- TcLi3H6(031) surface (Pnnm): ML-RPBE adsorption energy of atomic nitrogen at the GGA-RPBE level 0.82 eV